crystal, symmetry, system, theory, remark, result
Hf2Cu on a CdS(10-10) substrate, -, -, ML-r2SCAN, -, specific interfacial energy -0.74 J/m2
Ca6Zn3AsP2O18, P63/mmc, -, ML-r2SCAN+U, -, effective hole mass 6.0 m₀
Bi1 Ge1 O7 Sr2 V1, P2221, -, ML-r2SCAN+rVV10, -, bulk modulus B 103 GPa
V(110) [Im-3m]/GeO2(100) [P42/mnm] interface, -, -, ML-r2SCAN+rVV10, this method failed a lab check, W_sep 4.65 J/m2
Ba2 Ca4 Nb3 Pt1 Ta4, Pm, (11-2) surface, ML-r2SCAN, -, specific surface energy 0.71 J/m2
"a-Nb2O5-Ta2O5-GeO2 (29.5 mol% Ta2O5 and 21.4 mol% GeO2, balance Nb2O5)", -, -, ML-r2SCAN with HSE06's shift, a learned potential made the glass; this method failed a lab check, estimated optical band gap Eg from the Tauc plot 4.30 eV
francium sodium cadmium fluoride Fr3Na12Cd4F15, P4/nmm, -, ML-r2SCAN, -, Drude plasma frequency 2.20 eV
BaLaTi6Au4, Pmmm, (111) surface, ML-r2SCAN, -, E_vac − EF 3.14 eV
amorphous Na2O/P2O5-doped SiO2 (15.3 mol% Na2O and 2.4 mol% P2O5), -, -, ML-r2SCAN+rVV10, a learned potential made the glass, gravimetric density 2.30 g cm⁻³
MnIr4Al5, P4/m, (120) surface, ML-r2SCAN, -, E_vac − EF 4.69 eV
copper lanthanum oxide CuLaO2, R-3m, lanthanum-on-copper antisite defect (La_Cu), ML-HSE06, further charges may be stable, (+/0) charge transition level above the VBM 2.84 eV
amorphous Zn0.9Ti0.1O1.1 in contact with GaN, -, -, ML-r2SCAN with hybrid band edges, a learned potential made the glass; this method failed a lab check, conduction band discontinuity (Zn0.9Ti0.1O1.1 relative to GaN) -0.38 eV
"Mg2Ge(110) [Fm-3m]/MoP2(010) [Cmc21] interface, fit 3", -, -, ML-r2SCAN+rVV10, this method failed a lab check, W_sep 1.42 J/m2
amorphous Te64Bi30Ge6 oxide, -, -, ML-r2SCAN+rVV10, a learned potential made the glass, gravimetric density 6.44 g cm⁻³
amorphous Sb14Ge5Te73Se8, -, -, ML-r2SCAN with HSE06's shift, a learned potential made the glass; this method failed a lab check, estimated optical band gap Eg from the Tauc plot 0.55 eV
BaAuSn3, I4mm, -, ML-r2SCAN, -, estimated bandgap 0.00 eV